Estimates, from a fitted model

Each compound, then its ML-estimated elastic constant C44 [gigapascals]
EuTi0.98Nb0.02O3: 110
Co0.9Fe0.1: 120
Mo3Sb6.5Te0.5: 68
Na0.92Ca0.08: 4.4
R-3 MnCuO3: 50
TmPS4: 22
Mn0.15Fe0.85: 120
Fe1.28Ni2.72: 110